Learned estimates of DFT results for real and hypothetical materials.

We ran ML-r2SCAN+rVV10 shifted to the HSE06 gap on C6H18Ga2N2O2 (#2) and found that its efficiency of an ideal solar cell 0.5 μm thick by direct absorption is 0.0 %.

We ran ML-r2SCAN+rVV10 on CaCuCrSe3 (#14) and found that its estimated least direct gap slope with log volume is -1.61 eV.

We ran ML-r2SCAN+rVV10 and r2SCAN on antimony pentafluoride (#15) and found that its electron polaron mass is 2.17 m_e.

When CuH10Sb4O16 (#2) is calculated with ML-r2SCAN+U+rVV10, the largest spin moment within a sphere is 0.73 μB.

We ran ML-r2SCAN+rVV10 on amorphous Ge19Sb7Te74 (remark: a learned potential made the glass) and found that its mean bond length is 2.751 Å.

When Cu2CdGeTe2Se2 (#42) is calculated with ML-r2SCAN+rVV10 and r2SCAN, the largest thickness coupling k2 is 0.11 %.

When La35Si14Bi7Pt (R-3m) is calculated with ML-r2SCAN, the interband ε2 (0.5 eV) is 50.

We ran ML-r2SCAN shifted to the HSE06 gap on BaCd2CuO4 (#32) and found that its birefringence at 589 nm is 0.236.

We ran ML-r2SCAN on BaGa7Ge14At3 (#191) and found that its resistivity times mean free path along worst axis is 357 ×10⁻¹⁶ Ω m².

We ran ML-r2SCAN on KAg3H5F3 (#1) (at 300 K) and found that its four phonon percent of heat carrying phonons scattering is 22.2.

We ran ML-r2SCAN on amorphous La62Ta26Ba12 (remark: a learned potential made the glass) and found that its mean coordination is 11.6.

When Ba2EuWO6 (#225) is calculated with ML-r2SCAN, the cohesive energy with spin-orbit coupling is 6.11 eV/atom.